At the ML-r2SCAN+rVV10 level, amorphous 37.6Al2O3–22.4La2O3–40ZrO2 (mol%) (remark: a learned potential made the glass) shows a ΔE_form of -3.5 eV per atom. At the ML-r2SCAN+rVV10 level, a-Si17Te21S31Se31 (remark: a learned potential made the glass) shows a dens. of 3.6 g cm⁻³. At the ML-r2SCAN level, amorphous Si17Ge12Te60Se11 (remark: a learned potential made the glass) shows a static k value of 15. At the ML-r2SCAN+rVV10 level, the (113) surface of NbZnAl2 (space group P4/mmm) shows a surface energy of 1.7 J/m². At the ML-r2SCAN+rVV10 level, Fr3TcRhI4Cl6 (110) (space group #12) shows an IP of 5.4 eV. According to ML-HSE06+SOC, the junction between Ga0.375In0.625As and Mg0.5Cd0.5S, pseudomorphic on GaAs0.375P0.625(001) (remark: this method failed a lab check) has a VBO (In0.625Ga0.375As − Cd0.5Mg0.5S) of 2.1 eV. At the ML-r2SCAN level, Ta2S3 (space group #11) shows a G of 56 GPa. At the ML-r2SCAN level, VNiGa2 (space group P4/mmm) shows a plasma frequency of 3.4 eV.